Neural-network predictions for possibly hypothetical materials

- BiGaHfSnO8 in Imm2: ML-r2SCAN mean longitudinal optical phonon energy 62.8 meV
- MgFeF5 in P-1: ML-r2SCAN mean longitudinal optical phonon energy 56.1 meV
- CeSn3O8 in P1: ML-r2SCAN mean longitudinal optical phonon energy 63.8 meV
- YCrGeO5 in Pbam: ML-r2SCAN mean longitudinal optical phonon energy 68.2 meV
- MgCdO2 in I-42d: ML-r2SCAN mean longitudinal optical phonon energy 65.3 meV
- SrZn2P2 in P-3m1: ML-r²SCAN+rVV10 and r²SCAN mean longitudinal optical phonon energy 37.8 meV
- Li3UAl4SnS10 in C2: ML-r2SCAN mean longitudinal optical phonon energy 32.7 meV
- Na5AgO4 in C2/m: ML-r2SCAN mean longitudinal optical phonon energy 47.0 meV
- MgZn9Hg2Te12 in Pm: ML-r²SCAN+rVV10 and r²SCAN mean longitudinal optical phonon energy 19.8 meV
- AsTeF in P21: ML-r²SCAN+rVV10 and r²SCAN mean longitudinal optical phonon energy 30.4 meV
- Bi2MgF12 in P1: ML-r²SCAN+rVV10 and r²SCAN mean longitudinal optical phonon energy 41.0 meV
- Al6In7Te3P11 in P-1: ML-r²SCAN+rVV10 and r²SCAN mean longitudinal optical phonon energy 36.8 meV
- Ba3(AlO3)2 in R-3c: ML-r2SCAN mean longitudinal optical phonon energy 45.1 meV
- YBiS3 in P2_1/m: ML-r²SCAN+rVV10 and r²SCAN mean longitudinal optical phonon energy 32.5 meV
- Ag6TaAsS8 in P-4m2: ML-r²SCAN+rVV10 and r²SCAN mean longitudinal optical phonon energy 25.9 meV
- Na3AgSe2 in Ibam: ML-r2SCAN mean longitudinal optical phonon energy 24.5 meV